Task: estimate the ML-r2SCAN result for amorphous Nb2O5–Ga2O3–GeO2 (54.3 mol% Nb2O5, 18.1 mol% Ga2O3, 27.6 mol% GeO2) (remark: a learned potential made the glass).
Answer: dielectric constant κ (static) 15.7

Task: estimate the ML-r2SCAN result for the (110) surface of La2AuZn (space group Fm-3m).
Answer: surface formation energy 0.81 J m-2

Q: What does ML-r2SCAN give for a crystalline Mo3Ti gate electrode on Al2O3 (remark: a learned potential made the glass)?
A: The unrelaxed W_sep is 2.72 J m-2.

Task: estimate the ML-r2SCAN result for the (111) surface of WMo4Rh5 (space group P4/mmm).
Answer: surface formation energy 2.89 J m-2

Task: estimate the ML-r2SCAN result for amorphous Si60Nb40 (remark: a learned potential made the glass; the modulus is about 15% above a fully relaxed glass's).
Answer: E 172 GPa

Q: What does ML-r2SCAN+rVV10 with HSE06 band edges give for monolayer InSe on RuAl(110) (remark: this method failed a lab check)?
A: The n-type Schottky barrier is 0.84 eV.

Task: estimate the ML-HSE06 result for ScBi10Te3Cl27 (space group P-1).
Answer: estimated energy band gap 2.64 eV

Task: estimate the ML-r2SCAN with HSE06 band edges result for TiNi3 on ZnSe(001) (remark: this method failed a lab check).
Answer: n-type Schottky barrier 1.14 eV

Task: estimate the ML-r2SCAN+rVV10 result for a film of La2O3(0001) (P-3m1) on SiO2(10-11) (P3221), fit 2 (remark: this method failed a lab check).
Answer: work of separation 2.85 J m-2

Task: estimate the ML-r2SCAN result for rhombohedral La3Mg7In4Ga (space group R-3, rhombohedral).
Answer: bare plasma frequency ωpl 2.73 eV

Q: What does ML-r2SCAN+rVV10 give for the Mo(110)/W2B(101) (CuAl2 type) interface (remark: this method failed a lab check)?
A: The work of separation is 5.43 J m-2.

Q: What does ML-r2SCAN+rVV10 with HSE06 band edges give for a Rh2P(110) (Fm-3m)/MgTa2O6(100) (P42/mnm) Schottky contact (remark: this method failed a lab check)?
A: The n-type Schottky barrier is 1.00 eV.

Task: estimate the ML-RPBE result for the triclinic Mn3WS6 (-213) surface (space group P-1, triclinic).
Answer: DFT-RPBE CO adsorption energy -0.49 eV

Q: What does ML-r2SCAN give for the (Sc_Si + Si_Sc) defect complex in trigonal Ca3Sc3SbSi2O14 (space group P321, trigonal) (charge: 0)?
A: The formation energy of a close antisite pair is 2.65 eV.

Q: What does ML-r2SCAN give for the GaAs(001)/ZrNi interface?
A: The specific interfacial energy is -0.11 J m-2.

Task: estimate the ML-r2SCAN with HSE06's shift result for amorphous In57Sb13P8S22 (at.%) (remark: a learned potential made the glass; this method failed a lab check).
Answer: estimated Tauc gap 0.36 eV

Q: What does ML-r2SCAN+rVV10 with HSE06 band edges give for an Au(110) (Fm-3m)/PtO2(010) (Pnnm) Schottky contact (remark: this method failed a lab check)?
A: The n-type Schottky barrier is 0.94 eV.

Q: What does ML-r2SCAN with HSE06 band edges give for YSe on GaN(10-10) (remark: this method failed a lab check)?
A: The n-type Schottky barrier is 0.84 eV.

Task: estimate the ML-r2SCAN with hybrid band edges result for amorphous Si0.9Mg0.1O1.16N0.5 on SiGe (remark: a learned potential made the glass; this method failed a lab check).
Answer: electron barrier height 2.92 eV

Q: What does ML-rev-vdW-DF2 give for the rhombohedral Hf3H4 (0001) surface (space group R-3m, rhombohedral)?
A: The surface formation energy is 1.35 J m-2.

Q: What does ML-r2SCAN+U+rVV10 give for monoclinic Ni(LaH3)4(LaO2)2 (space group C2/m, monoclinic)?
A: The formation energy from the elements is -1.54 eV per atom.

Task: estimate the ML-r2SCAN with HSE06 band edges result for antisite Cu on the Ba sublattice in orthorhombic BaCu6Ge2S8 (space group Pbcm, orthorhombic) (remark: further charges may be stable).
Answer: acceptor ionization energy (0/−) 0.20 eV

Task: estimate the ML-r2SCAN+rVV10 result for Ba4Al6O12Te (space group I-43m).
Answer: effective mass of holes 10.0 m₀

Q: What does ML-HSE06 give for rhombohedral La2AsSe (space group R-3m, rhombohedral)?
A: The estimated energy band gap is 0.00 eV.

Task: estimate the ML-r2SCAN+rVV10 result for amorphous Si81Al19 oxynitride with 11% N (remark: a learned potential made the glass).
Answer: mass density 2.42 g/cm³

Task: estimate the ML-r2SCAN result for orthorhombic K3Bi3O4(OH)4·2H2O (space group Cmc21, orthorhombic).
Answer: me* 0.86 m₀

Task: estimate the ML-r2SCAN+rVV10 with HSE06 band edges result for the FeAs2(101) (Pnnm)/La2O3(0001) (P-3m1) interface.
Answer: valence-band edge of the film above that of the substrate 2.41 eV

Q: What does ML-r2SCAN give for amorphous TiO2–Ta2O5–Na2O (63 mol% TiO2, 19.2 mol% Ta2O5, 17.8 mol% Na2O) (remark: a learned potential made the glass)?
A: The dielectric constant κ (static) is 20.2.

Task: estimate the ML-r2SCAN result for cubic Ag9CrSe6 (space group P213, cubic).
Answer: me* 0.178 m₀

Task: estimate the ML-r2SCAN result for the monoclinic copper zirconate (11-2) surface (space group Pc, monoclinic).
Answer: surface formation energy 1.22 J m-2

Q: What does ML-r2SCAN+rVV10 give for trigonal Ta3Te2S4 (space group P3m1, trigonal)?
A: The bare plasma frequency ωpl is 1.90 eV.

Task: estimate the ML-HSE06 + spin-orbit coupling result for Al0.3125Ga0.6875Sb/InP0.4375Sb0.5625 on In0.125Al0.875Sb(001) (remark: this method failed a lab check).
Answer: conduction-band edge of the second layer above that of the first layer -0.58 eV